Estimates, from a fitted model

Columns: ML-estimated bandgap [eV]; ML-estimated formation enthalpy [eV/atom]
Ca0.83Eu0.17Cd2P2: 1.47 -0.71
Zn2Nd0.05Pr2.95Sb3O14: 3.85 -2.51
PrPSe3 (space group Cmcm): 1.72 -1.20
Hf0.8Zr0.2AsO4F: 5.25 -2.71
Bi2Se0.85Te2.15: 0.24 -0.20
Cu2AgPSe4: 1.44 -0.20
GaCaCO4F: 6.11 -2.54
Sn3AgGaSe8: 1.42 -0.46
PtCoBi2O6: 1.67 -1.10
In2SiPbSe7S: 1.84 -0.50
Mg2Hf2Br3N3: 3.27 -1.73
Fe2SrS3: 0.21 -1.17
Na0.25Cu0.75GdS2: 2.14 -1.69
NbBa2N3 (space group Cmc21): 2.33 -1.20
Ba1.8Si0.2SbInSe5: 1.89 -1.21
Al0.16Ga0.84Sb: 0.90 -0.23
Zn0.13Ga0.87P0.99Se0.01: 2.23 -0.51
Bi3In2N7S: 1.32 0.23
YbNaRb2Cl6: 3.85 -2.42
In4Sn2Se9: 1.32 -0.54
CdIr2Se4 (space group Fd-3m): 1.03 -0.45
CsF7Ti2: 5.28 -3.59
Ba1.712Sr0.1H2.618Br: 3.09 -1.20
Mo0.26W0.74Se0.4S1.6: 1.95 -0.88
AlAs0.9Sb0.1: 1.93 -0.55
Ta5Rb3P2Se6O31: 4.07 -2.12
SbTeCl: 1.37 -0.45
Ga4CuMgO8: 2.92 -2.18
Mg2ClN3: 4.54 -0.86
PbCo2Ca2O6: 1.55 -1.99
CsAlPb2Se6: 1.56 -0.70
MgAs: 1.08 -0.59